# Estimates from a network trained on simulations for possibly hypothetical materials

Within ML-r²SCAN, Hf2NiIr5 (space group Pbam, no. 55) is found to have a K0 of 278 GPa.
LaSc3S6 (space group R-3, no. 148) was studied in ML-r2SCAN+rVV10, where its K0 equals 72 GPa.